Estimated by a model fitted to DFT

trigonal HfSe2(0001) deposited on cubic SrSe(100); ML-estimated r2SCAN+rVV10; work of interfacial separation: 0.35 J/m2
I41/amd WB(001) on P213 PtAl(100); ML-estimated r2SCAN+rVV10; work of interfacial separation: 3.32 J/m2